crystal  symmetry  theory  remark  result
In<sub>x</sub>Ga<sub>1−x</sub>As (x = 0.1875)/In<sub>x</sub>Al<sub>1−x</sub>P (x = 0.25) heterojunction grown on GaP(001)  -  ML-HSE06 + spin-orbit coupling  this method failed a lab check  barrier height for holes going from In<sub>0.1875</sub>Ga<sub>0.8125</sub>As to In<sub>0.25</sub>Al<sub>0.75</sub>P 1.1 eV
(1 1 0)-oriented tetragonal LaNi<sub>2</sub>CuP<sub>4</sub> surface  I-42d  ML-r2SCAN meta-GGA  -  surface energy per unit area 0.9 J m⁻²
trigonal CsLiFe<sub>2</sub>I<sub>8</sub>  P-3  ML-r2SCAN+rVV10  -  formation energy per atom -0.7 eV per atom
monoclinic Mg<sub>9</sub>O<sub>8</sub>(OH)F  P2<sub>1</sub>  ML-HSE06+D3  -  predicted band gap 6.2 eV